a-La0.41Lu0.31Ta0.15Ga0.13Ox was studied in ML-r2SCAN+rVV10 (remark: a learned potential made the glass), where its E equals 94 GPa.
a-Ge–Sb–Se (6 at.% Ge, 20 at.% Sb and 74 at.% Se) was studied in ML-r2SCAN+rVV10 (remark: a learned potential made the glass), where its E equals 16.7 GPa.
Within ML-r2SCAN+rVV10, amorphous Al51Cr49 oxide (remark: a learned potential made the glass) is found to have an E of 77 GPa.
a-La0.65Zr0.26Ga0.09Ox was studied in ML-r2SCAN+rVV10 (remark: a learned potential made the glass), where its E equals 92 GPa.
Within ML-r2SCAN+rVV10, amorphous Hf68Mg20Al12 oxynitride with 27% N (remark: a learned potential made the glass) is found to have an E of 155 GPa.
Within ML-r2SCAN+rVV10, Ga–Sn–As amorphous alloy (41 at.% Ga, 39 at.% Sn and 20 at.% As) (remark: a learned potential made the glass) is found to have an E of 55 GPa.
Within ML-r2SCAN+rVV10, amorphous Sb35Ga7Se46Te12 (remark: a learned potential made the glass) is found to have an E of 21.2 GPa.
amorphous Cu79Bi21 oxide was studied in ML-r2SCAN+rVV10 (remark: a learned potential made the glass), where its E equals 59 GPa.
Within ML-r2SCAN+rVV10, amorphous silicon-carbon-nitrogen (68 at.% Si, 13 at.% C and 19 at.% N, ρ = 2.381 g/cm³) (remark: a learned potential made the glass) is found to have an E of 144 GPa.
Within ML-r2SCAN+rVV10, a-Ta0.51La0.49Ox (remark: a learned potential made the glass) is found to have an E of 85 GPa.
amorphous silicon-boron (72 at.% Si and 28 at.% B, ρ = 2.179 g/cm³) was studied in ML-r2SCAN+rVV10 (remark: a learned potential made the glass), where its E equals 119 GPa.
amorphous Al83Hf17 oxide was studied in ML-r2SCAN+rVV10 (remark: a learned potential made the glass), where its E equals 160 GPa.
Within ML-r2SCAN+rVV10, a-Si-Ti-O-N (cation ratio Si:Ti = 87:13, N/(N+O) = 0.74) (remark: a learned potential made the glass) is found to have an E of 196 GPa.
Within ML-r2SCAN+rVV10, a-Hf-Zr-Sn-O-N (cation ratio Hf:Zr:Sn = 49:38:13, N/(N+O) = 0.31) (remark: a learned potential made the glass) is found to have an E of 150 GPa.
a-Ge–Se–S (46 at.% Ge, 24 at.% Se and 30 at.% S) was studied in ML-r2SCAN+rVV10 (remark: a learned potential made the glass), where its E equals 29.2 GPa.
a-Sn0.58In0.26Si0.11Zn0.05Ox was studied in ML-r2SCAN+rVV10 (remark: a learned potential made the glass), where its E equals 114 GPa.